Output of a DFT surrogate for materials that may not exist (not first-principles results):

| Crystal | Symmetry | Theory | Remark | Result |
|---|---|---|---|---|
| amorphous silicon hafnium titanium aluminum oxide (Si0.45Hf0.26Ti0.15Al0.14O1.93) | - | ML-r²SCAN with HSE06's shift | a learned potential made the glass; this method failed a lab check | refractive index at 633 nm 1.765 |
| SrBeGe2TeRhO11 | #149 | ML-r²SCAN and HSE06 | - | largest longitudinal e 0.15 C/m² |